| compound | theory | remark | predicted Tauc gap [eV] |
|---|---|---|---|
| amorphous Si81Al9Ti10 oxynitride with 64% N | ML-r²SCAN with HSE06's shift | a learned potential made the glass; this method failed a lab check | 3.50 |
| MgO-Nb<sub>2</sub>O<sub>5</sub>-Y<sub>2</sub>O<sub>3</sub> glass (23.4 mol% Nb<sub>2</sub>O<sub>5</sub> and 22.6 mol% Y<sub>2</sub>O<sub>3</sub>, balance MgO) | ML-r²SCAN with HSE06's shift | a learned potential made the glass; this method failed a lab check | 4.57 |
| amorphous Si68Al32 oxynitride with 69% N | ML-r²SCAN with HSE06's shift | a learned potential made the glass; this method failed a lab check | 4.85 |
| S<sub>43</sub>Se<sub>34</sub>Hf<sub>23</sub> glass | ML-r²SCAN with HSE06's shift | a learned potential made the glass; this method failed a lab check | 2.00 |
| Ga<sub>2</sub>O<sub>3</sub>-doped BaO glass (18.3 mol% Ga<sub>2</sub>O<sub>3</sub>) | ML-r²SCAN with HSE06's shift | a learned potential made the glass; this method failed a lab check | 3.99 |
| S<sub>59</sub>Al<sub>21</sub>Ta<sub>20</sub> glass | ML-r²SCAN with HSE06's shift | a learned potential made the glass; this method failed a lab check | 2.48 |
| SiO<sub>2</sub>-SnO<sub>2</sub>-In<sub>2</sub>O<sub>3</sub>-Al<sub>2</sub>O<sub>3</sub> glass (27.7 mol% SnO<sub>2</sub>, 11.4 mol% In<sub>2</sub>O<sub>3</sub> and 9 mol% Al<sub>2</sub>O<sub>3</sub>, balance SiO<sub>2</sub>) | ML-r²SCAN with HSE06's shift | a learned potential made the glass; this method failed a lab check | 3.75 |
| Al<sub>0.71</sub>Si<sub>0.29</sub>O<sub>1.28</sub>N<sub>0.24</sub> glass | ML-r²SCAN with HSE06's shift | a learned potential made the glass; this method failed a lab check | 5.44 |
| amorphous Ta65Ni35 oxide | ML-r²SCAN with HSE06's shift | a learned potential made the glass; this method failed a lab check | 4.56 |
| Te<sub>48</sub>As<sub>31</sub>Se<sub>21</sub> glass | ML-r²SCAN with HSE06's shift | a learned potential made the glass; this method failed a lab check | 0.82 |
| Hf<sub>0.82</sub>Al<sub>0.18</sub>O<sub>1.46</sub>N<sub>0.3</sub> glass | ML-r²SCAN with HSE06's shift | a learned potential made the glass; this method failed a lab check | 4.16 |
| Al<sub>2</sub>O<sub>3</sub>-TiO<sub>2</sub>-ZrO<sub>2</sub> glass (23.6 mol% TiO<sub>2</sub> and 18.9 mol% ZrO<sub>2</sub>, balance Al<sub>2</sub>O<sub>3</sub>) | ML-r²SCAN with HSE06's shift | a learned potential made the glass; this method failed a lab check | 4.40 |